Machine-learning estimates, not calculations

Formula & Functional & Remark & Result \\
\hline
Mo(110) on ScN(001) (rock salt structure) & surrogate r2SCAN+rVV10 & this method failed its lab check & work of interfacial separation per unit area 2.19 J/m2 \\
Fm-3m LiI(100) on I4/mmm K2HgO2(001) & surrogate r2SCAN+rVV10 & - & interface separation energy 0.21 J/m2 \\
Pm-3m SmRh(100) on Imma BaAg2(011) & surrogate r2SCAN+rVV10 & - & interface separation energy 2.06 J/m2 \\
Fm-3m Ag(111) on P63/mmc TaS2(0001) & surrogate r2SCAN+rVV10 & - & interface separation energy 1.28 J/m2 \\
monoclinic HfS$_3$ (001) on a tetragonal AgInSe$_2$ (110) substrate & surrogate r2SCAN+rVV10 & - & interface separation energy 0.18 J/m2 \\
cubic Ge (110) on a monoclinic Cu$_2$SnS$_3$ (010) substrate & surrogate r2SCAN+rVV10 & - & interface separation energy 1.86 J/m2 \\
orthorhombic Nb$_2$C (100) on a hexagonal Hf (10$\bar{1}$1) substrate & surrogate r2SCAN+rVV10 & - & interface separation energy 4.52 J/m2 \\
ReB$_2$ (10$\bar{1}$0)–Ca (111) interface & surrogate r2SCAN+rVV10 & this method has passed no lab check, and failed one on pairs that react & work of interfacial separation per unit area 2.9 J/m2 \\
rhombohedral PdCoO$_2$ (0001) on a rhombohedral KYS$_2$ (0001) substrate & surrogate r2SCAN+rVV10 & this method failed a lab check: work of separation & interface separation energy 1.06 J/m2 \\
SnO (001)–CuAu (101) interface & surrogate r2SCAN+rVV10 & this method failed a lab check: a work of adhesion's change between two substrates & work of interfacial separation per unit area 1.01 J/m2 \\
MoO$_2$ (100)–Os (0001) interface & surrogate r2SCAN+rVV10 & this method has passed no lab check, and failed one on pairs that react & work of interfacial separation per unit area 2.13 J/m2 \\
hexagonal Hf$_5$Al$_3$N (10$\bar{1}$0) on a cubic LaSn$_3$ (110) substrate & surrogate r2SCAN+rVV10 & - & interface separation energy 2.57 J/m2 \\
hexagonal Zr (10$\bar{1}$0) on a tetragonal Fe$_2$B (211) substrate & surrogate r2SCAN+rVV10 & - & interface separation energy 4.15 J/m2 \\
Zr(0001) on Al2O3(11−20) (corundum structure) & surrogate r2SCAN+rVV10 & this method failed a lab check: a work of adhesion's change between two substrates & work of interfacial separation per unit area 2.28 J/m2 \\
cubic Nb (110) on an orthorhombic TiSi (210) substrate & surrogate r2SCAN+rVV10 & - & interface separation energy 3.74 J/m2 \\
cubic ScS (100) on a cubic TiC (100) substrate & surrogate r2SCAN+rVV10 & - & interface separation energy 1.32 J/m2 \\
cubic HfRu (100) on a hexagonal K$_3$Bi (0001) substrate & surrogate r2SCAN+rVV10 & this method failed a lab check: work of separation & interface separation energy 1.31 J/m2 \\
cubic Mo$_3$Si (100) on a tetragonal RbAlF$_4$ (001) substrate & surrogate r2SCAN+rVV10 & this method failed a lab check: work of separation & interface separation energy 0.37 J/m2 \\
P63/m Ti3Se4(10-10) on Fm-3m K2SnCl6(110) & surrogate r2SCAN+rVV10 & this method failed a lab check: work of separation & interface separation energy 1.31 J/m2 \\
Cmc21 ZrGeTe4(010) on P-4m2 CdZnTe2(100) [zincblende (110)] & surrogate r2SCAN+rVV10 & - & interface separation energy 0.16 J/m2 \\
cubic PtAl (100) on a rhombohedral PtCoO$_2$ (0001) substrate & surrogate r2SCAN+rVV10 & - & interface separation energy 4.78 J/m2 \\
I4/mmm In(001) on P-3m1 SiTe2(0001) & surrogate r2SCAN+rVV10 & - & interface separation energy 0.69 J/m2 \\
hexagonal Ti$_2$AlC (0001) on a cubic PrHg (110) substrate & surrogate r2SCAN+rVV10 & - & interface separation energy 2.66 J/m2 \\
cubic ZrB$_{12}$ (100) on a hexagonal Ta$_2$GaC (0001) substrate & surrogate r2SCAN+rVV10 & - & interface separation energy 4.9 J/m2 \\